At the ML-r2SCAN+rVV10 level, 1L-BiOCl in contact with ZrC (100) shows a rigid work of separation of 0.39 J/m^2. At the ML-DFT-r2SCAN level, hydrogen in rhodium at 400 K shows a ΔG_seg (bulk → GB) of -0.41 eV. According to ML-r2SCAN with HSE06 band edges, Li in an interstitial position in CeO₂ (ceria) (Fm-3m) (growth conditions most conducive to defect formation) (remark: further charges may be stable) has a ΔH_f (E_F = E_VBM + E_g/2) of -0.01 eV. According to ML-rev-vdW-DF2, V3Sb2S6 (P63/mcm) has a predicted bandgap of 0.00 eV. According to ML-r2SCAN with HSE06's shift, melt-quenched amorphous AlSiYBOx (Al:Si:Y:B = 28:27:23:22) (remark: a learned potential made the glass; this method failed a lab check) has a predicted E_Tauc of 6.48 eV. At the ML-r2SCAN+rVV10 with HSE06 band edges level, 1L-InSe in contact with Pb (110) (remark: this method failed a lab check) shows an n-type SBH of 0.13 eV. At the ML-r2SCAN+rVV10 level, the (20-1) surface of Ta2SeS2 (P21/m) shows a workfunction of 4.72 eV. According to ML-HSE06+SOC, the junction between In₀.₃₁₂₅Ga₀.₆₈₇₅As₀.₂₅Sb₀.₇₅ and InAlSb (In content 62.5%) grown on In₀.₀₆₂₅Al₀.₉₃₇₅Sb(001) (remark: this method failed a lab check) has a VBO (In₀.₃₁₂₅Ga₀.₆₈₇₅As₀.₂₅Sb₀.₇₅ relative to In₀.₆₂₅Al₀.₃₇₅Sb) of -0.03 eV. According to ML-DFT-r2SCAN, amorphous Ta55Zr19Ti14Zn12 oxide (remark: a learned potential made the glass) has a static relative permittivity of 20.6. According to ML-DFT-r2SCAN, a neutral O vacancy defect in RaBiO₃ (R3) (O-rich growth conditions) has a ΔE_f of 1.57 eV. According to ML-r2SCAN+rVV10 with HSE06 band edges, a C-on-Te substitution in Mg₂TeSe (Cm) (growth conditions most conducive to defect formation) (remark: further charges may be stable) has a ΔH_f (E_F = E_VBM + E_g/2) of 3.31 eV. According to ML-r2SCAN+rVV10, the (11-20) surface of Bi2Te3 (P-3m1) has a surface energy γ of 0.51 J/m^2. According to ML-DFT-r2SCAN, a-La–Zr (58 at.% La and 42 at.% Zr) (remark: a learned potential made the glass) has a formation energy per atom (E_form) of 0.13 eV/atom. At the ML-r2SCAN+U+rVV10 level, the (001) surface of CoO(ClO₄) (C2/c) shows a surface energy γ of 0.15 J/m^2. At the ML-r2SCAN+rVV10 level, CdO (100) with a Rb₂Se₃ (010) overlayer, fit 2 (remark: this method failed a lab check) shows an ideal work of separation of 0.57 J/m^2. According to an ML model of the bands' velocities (r2SCAN, with PBEsol's spin-orbit correction), NbMo2Sn2 (P4/mbm) has a plasma energy ħω_p (r2SCAN) of 3.00 eV.